Estimated by a model fitted to DFT

| Crystal | Space group | System | Method | Remark | Result |
|---|---|---|---|---|---|
| cubic Sc2O3 | Ia-3 | Al on Sc's site next to C on Sc's site | surrogate HSE | - | complex binding energy (positive if bound) for neutral defects 0.55 eV |
| Ge | - | Zn–Al defect pair (Zn_Ge–Al_Ge) | ML-estimated HSE | shallow levels aren't counted | (−1/−2) CTL above the VBM 0.28 eV |